Hg₃Pt₃Br₂F₂₂ (P4₂nm) / ML-r²SCAN+rVV10 / hole density-of-states effective mass: 12.6 mₑ
V2S4O2 (P-1) / ML-r²SCAN+rVV10 / hole density-of-states effective mass: 3.70 mₑ
K₂SrPaSe₄ (P2/m) / ML-r²SCAN+rVV10 / hole density-of-states effective mass: 15.1 mₑ
KPaTlGaCl₁₀ (C2/c) / ML-r²SCAN+rVV10 / hole density-of-states effective mass: 6.6 mₑ
Ba₂Hf₅N₈ (Pmn2₁) / ML-DFT (r2SCAN) / hole density-of-states effective mass: 2.89 mₑ
BiSbHfO₆ (Pmna) / ML-DFT (r2SCAN) / hole density-of-states effective mass: 1.44 mₑ
CaTc(AsO₄)₂ (C2/m) / ML-DFT (r2SCAN) / hole density-of-states effective mass: 6.9 mₑ
Ca(BC4N4)2·3H2O (P-1) / ML-r²SCAN+rVV10 / hole density-of-states effective mass: 12.6 mₑ
LiCaCoF6 (P-31c) / ML-DFT (r2SCAN) / hole density-of-states effective mass: 30.1 mₑ
Rb₅InBr₆ (C2/m) / ML-r²SCAN+rVV10 / hole density-of-states effective mass: 13.1 mₑ
NaNpN2 (R-3m) / ML-DFT (r2SCAN) / hole density-of-states effective mass: 6.1 mₑ
Na₂RaSnO₄ (I4̄m2) / ML-DFT (r2SCAN) / hole density-of-states effective mass: 6.1 mₑ